Estimates, from a fitted model

ML-estimated ion-clamped dielectric constant
BaHo2B2O7: 3.33
NdMoClO4: 3.76
Sc$_{0.08}$In$_{0.92}$GaO$_{3}$: 3.83
Bi0.9Y0.1PO4: 3.84
Zr$_{0.89}$Ti$_{0.11}$PbO$_{3}$: 5.5
Tl$_{2}$YbCsSe$_{2}$S: 6.6
Ni$_{2}$ZnV$_{2}$O$_{8}$ (Cmce, No. 64): 4.43
Bi0.4Y0.6VO4: 4.72
Cs$_{2}$Se: 3.83
AuKSe$_{2}$O$_{8}$: 3.47
BrCl5: 3.73
HoB$_{3}$S$_{6}$ (C2, No. 5): 5.9
Cr$_{3}$Tm$_{3}$BaS$_{14}$: 7.1
AsLaMnS: 9.2
Te$_{0.04}$O$_{0.96}$: 2.86
NbCsGeO$_{5}$: 3.66
Ga4GeSb2Te: 14.0
Al$_{6}$Dy$_{2}$Te$_{9}$P$_{2}$S$_{8}$: 6.5
FeAl$_{2}$S$_{4}$: 5.9
RhBr3: 6.1
ErCs3H6: 3.22
Ag$_{2}$GaSr$_{2}$Sb$_{3}$: 13.4
EuMg2As2: 8.3
Li10CeAs2O12: 3.04
BiTbTe$_{3}$: 18.3
MgTiDy$_{2}$O$_{6}$: 4.24
GaSb$_{2}$Br$_{3}$Cl$_{10}$: 3.29
GeC: 7.3
LiLa3Ho9InS20: 6.7
Hg$_{2}$GdK$_{2}$I$_{9}$: 4.26
Tb0.98Sm0.02MnO3: 5.4
IBr5: 5.3